# Learned estimates of DFT results (not calculations)

titanium tungsten oxide (Ti₂WO₆) (P3̄1m), (0001) facet
functional: ML-DFT-r2SCAN
IP: 5.16 eV

Cu₂MnGeSe₃S (Cm)
functional: ML-DFT-r2SCAN
ΔE_f: -0.49 eV atom⁻¹

potassium cerium neptunium selenide (K₃Ce₂NpSe₆) (C2/m), (1 0 0) facet, from the bulk band edges
functional: ML-r2SCAN+rVV10
IP: 3.02 eV

rubidium cadmium indium phosphide (RbCdInP₂) (P2/m), (1 1 1̄) facet
functional: ML-DFT-r2SCAN
IP: 3.79 eV